Estimates, from a fitted model

Columns: ML-estimated energy of formation [eV/atom]; ML-estimated thermal expansion coefficient [ppm/K]
FeHf: -0.29 7.1
Tc₃HBr₁₃: -0.54 29.6
PdFe₂: -0.07 12.5
Mn₀.₉₆Cd₀.₀₄Se₀.₈₉: -0.81 7.7
Eu₂Li₁₂Si₃F₃₀: -3.50 18.0
Zn₃La₃Cl₂: -1.18 16.5
IrO3: -0.60 7.9
Y₂KSi₃NO₈: -3.17 8.3